ML-r2SCAN predicts that La₄SnPdPt₃Rh₄ (space group P4/n) has a volume-specific absorption cross-section σ_abs/V of a small sphere in H₂O (700–1350 nm) of 4.7 μm²/μm³.
ML-r2SCAN predicts that Ag₃Si (space group Imma) has a volume-specific absorption cross-section σ_abs/V of a small sphere in H₂O (700–1350 nm) of 4.6 μm²/μm³.
ML-r2SCAN predicts that V₃WC₃ (space group Cmcm) has a volume-specific absorption cross-section σ_abs/V of a small sphere in H₂O (700–1350 nm) of 4.3 μm²/μm³.
ML-r2SCAN gives ScZn₂Al₂ (space group P4/mbm) a volume-specific absorption cross-section σ_abs/V of a small sphere in H₂O (700–1350 nm) of 4.0 μm²/μm³.
ML-r2SCAN gives CaPt₂SiP (space group P4/nmm) a volume-specific absorption cross-section σ_abs/V of a small sphere in H₂O (700–1350 nm) of 7.2 μm²/μm³.
ML-r2SCAN gives Ac₂Cu₁₇ (space group R3̄m) a volume-specific absorption cross-section σ_abs/V of a small sphere in H₂O (700–1350 nm) of 3.4 μm²/μm³.
ML-r2SCAN gives CaPd₂Nb₅ (space group Immm) a volume-specific absorption cross-section σ_abs/V of a small sphere in H₂O (700–1350 nm) of 3.8 μm²/μm³.
ML-r2SCAN predicts that Ti₂In₇Sn₃Au₄ (space group P1) has a volume-specific absorption cross-section σ_abs/V of a small sphere in H₂O (700–1350 nm) of 3.2 μm²/μm³.
ML-r2SCAN predicts that V2Co3Si2 (space group R3m) has a volume-specific absorption cross-section σ_abs/V of a small sphere in H₂O (700–1350 nm) of 2.0 μm²/μm³.
ML-r2SCAN predicts that HfCoRhHg (space group F4̄3m) has a volume-specific absorption cross-section σ_abs/V of a small sphere in H₂O (700–1350 nm) of 5.0 μm²/μm³.
ML-r2SCAN gives MoRhNiPt (space group P4mm) a volume-specific absorption cross-section σ_abs/V of a small sphere in H₂O (700–1350 nm) of 2.6 μm²/μm³.
ML-r2SCAN gives Y₂BCuH (space group P4/mmm) a volume-specific absorption cross-section σ_abs/V of a small sphere in H₂O (700–1350 nm) of 9 μm²/μm³.